A fitted model's guesses

| Formula | Method | Remark | Formation energy E_f [eV per atom] |
|---|---|---|---|
| amorphous C60Si21W13O6 (2.592 g/cm3) | ML-r²SCAN+rVV10 | a learned potential made the glass | 0.2 |
| amorphous ZnO-WO3-Ta2O5 (24 mol% WO3 and 9.3 mol% Ta2O5, balance ZnO) | ML-r²SCAN+rVV10 | a learned potential made the glass | -2.1 |
| Cu81Al14Mo5 glass | ML-DFT-r2SCAN | a learned potential made the glass | 0.0 |
| amorphous Se57Ga36Sb7 | ML-r²SCAN+rVV10 | a learned potential made the glass | -0.5 |
| amorphous Ge8Te58Se34 | ML-r²SCAN+rVV10 | a learned potential made the glass | 0.0 |
| amorphous Ga60C31N9 (2.448 g/cm3) | ML-r²SCAN+rVV10 | a learned potential made the glass | 0.2 |
| Co65Zr19Mo16 glass | ML-DFT-r2SCAN | a learned potential made the glass | 0.1 |
| amorphous Si50Ti50 oxynitride with 41% N | ML-r²SCAN+rVV10 | a learned potential made the glass | -2.3 |
| amorphous Al36Ga26Se21S17 | ML-r²SCAN+rVV10 | a learned potential made the glass | -0.6 |
| amorphous Ge45Te41Sb14 | ML-r²SCAN+rVV10 | a learned potential made the glass | 0.1 |
| Fe58B29P9Zr4 glass | ML-DFT-r2SCAN | a learned potential made the glass | -0.1 |
| amorphous Se76La17Ti7 | ML-r²SCAN+rVV10 | a learned potential made the glass | -0.8 |
| amorphous Sb46S34Te20 | ML-r²SCAN+rVV10 | a learned potential made the glass | -0.1 |
| amorphous Al2O3/TiO2-doped HfO2 (12.4 mol% Al2O3 and 11.2 mol% TiO2) | ML-r²SCAN+rVV10 | a learned potential made the glass | -3.6 |
| amorphous SnO2-ZnO-WO3 (21 mol% ZnO and 11 mol% WO3, balance SnO2) | ML-r²SCAN+rVV10 | a learned potential made the glass | -1.8 |
| amorphous In2O3-MgO-SnO2 (26.6 mol% In2O3 and 21.5 mol% SnO2, balance MgO) | ML-r²SCAN+rVV10 | a learned potential made the glass | -2.1 |
| amorphous Te73S15Ge12 | ML-r²SCAN+rVV10 | a learned potential made the glass | 0.0 |
| amorphous Ta2O5-B2O3-GeO2-TiO2 (22.4 mol% GeO2, 11.2 mol% B2O3 and 5.2 mol% TiO2, balance Ta2O5) | ML-r²SCAN+rVV10 | a learned potential made the glass | -2.8 |
| amorphous Se73As22Ge5 | ML-r²SCAN+rVV10 | a learned potential made the glass | 0.0 |
| amorphous Lu6S89Si5 | ML-r²SCAN+rVV10 | a learned potential made the glass | -0.2 |
| amorphous S49Nb34Si10Ge7 | ML-r²SCAN+rVV10 | a learned potential made the glass | -0.7 |
| amorphous H57Mn17N16C10 (1.959 g/cm3) | ML-r²SCAN+rVV10 | a learned potential made the glass | -0.2 |
| amorphous S60Pb26As14 | ML-r²SCAN+rVV10 | a learned potential made the glass | -0.2 |
| amorphous Se72In12As8W8 | ML-r²SCAN+rVV10 | a learned potential made the glass | -0.3 |